Estimated by a model fitted to DFT

At the ML-estimated HSE06 level, interstitial Cr next to interstitial H in diamond-cubic Ge (Fd-3m) shows a binding energy (positive if they attract) (between neutral defects) of 1.92 eV.
At the estimated HSE06 level, the titanium-lanthanum pair (TiGa–LaGa) in monoclinic Ga$_{2}$O$_{3}$ shows a binding energy (positive if they attract) (Fermi level at mid-gap) of 0.2 eV.
According to estimated HSE06, the beryllium-gallium pair (Be$_{\mathrm{i}}$–Ga$_{\mathrm{Si}}$) in α-quartz SiO$_{2}$ (P3$_{2}$21) has a binding energy (positive if they attract) (Ga_Si(-1) + Be_i(0) → Ga_Si–Be_i(-1)) of 0.59 eV.
According to estimated HSE06, the tin-chlorine pair (SnTi–ClO) in anatase (TiO$_{2}$) has a binding energy (positive if they attract) (between neutral defects) of -0.03 eV.